Approximate values from a learned model for possibly hypothetical materials (not simulated directly).

- Cd2ZnSe3 [Cmc2_1], vanadium replacing zinc: ML-r2SCAN+rVV10 with HSE06 band edges (remark: further charges may be stable) E(+/0) - E_VBM 1.5 eV